Q: What does ML-DFT-r2SCAN give for tetragonal Ga4LaLi5 (P4/mmm)?
A: The formation energy from the elements is -0.36 eV per atom.

Task: estimate the ML-r2SCAN+rVV10 with HSE06 band edges result for t-HfO2(100) contacted by tetragonal Ta3B2(100) (remark: this method failed a lab check).
Answer: n-type SBH 1.95 eV

Task: estimate the ML-DFT-r2SCAN result for hexagonal S11W9 (P6_3/m).
Answer: shear modulus μ 25.7 GPa

Q: What does ML-r2SCAN with HSE06 band edges give for a Si dopant on an As site in monoclinic As2S3 (Cc) (remark: further charges may be stable)?
A: The (0/-) level relative to the valence band maximum is 1.26 eV.

Task: estimate the ML-DFT-r2SCAN result for silver containing dissolved magnesium at 500 kelvin.
Answer: free energy change per solute atom on segregation from the bulk to grain boundaries -0.14 eV

Q: What does ML-r2SCAN+rVV10 give for amorphous Al18Si16As4Se62 (remark: a learned potential made the glass)?
A: The E_form is -0.60 eV per atom.

Q: What does ML-DFT-r2SCAN give for orthorhombic Bi3LaO16V4 (C222)?
A: The static relative permittivity is 39.4.

Q: What does ML-r2SCAN+rVV10 give for tetragonal AlGaAs2(100) [zincblende (110)] on a hexagonal Zr5Al3C(0001) substrate (remark: this method failed a lab check)?
A: The work of separation is 2.32 J m-2.

Task: estimate the ML-r2SCAN+rVV10 result for a-Sb18Ca20Se62 (remark: a learned potential made the glass).
Answer: E_form -0.67 eV per atom

Q: What does ML-r2SCAN+rVV10 give for bilayer CuTe2I (remark: this method failed a lab check)?
A: The work of separation is 0.301 J m-2.

Q: What does ML-r2SCAN+rVV10 give for cubic ScAl3(100) on a cubic SiC2N4(111) substrate (remark: this method failed a lab check)?
A: The work of separation is 1.24 J m-2.

Task: estimate the ML-r2SCAN+rVV10 result for amorphous 72.3HfO2–23SrO–4.7Al2O3 (mol%) (remark: a learned potential made the glass).
Answer: mass density (ρ) 7.77 g/cm^3

Q: What does ML-r2SCAN+rVV10 give for a-Si42Zr48H10 (2.273 g/cc) (remark: a learned potential made the glass)?
A: The E_form is -0.50 eV per atom.

Task: estimate the ML-HSEsol result for tetragonal O6Sr2TeZn (I4/m).
Answer: predicted band gap 3.48 eV

Task: estimate the ML-r2SCAN+rVV10 result for C13H14F2CoN2 (Imm2) (remark: without LO-TO splitting).
Answer: highest phonon wavenumber at q = 0 (without LO–TO splitting) 3295 cm^-1

Q: What does ML-r2SCAN, quasi-harmonic to first order give for YF3 (Cmcm)?
A: The average linear CTE at 300 K (r2SCAN) is 13.7 10⁻⁶/K.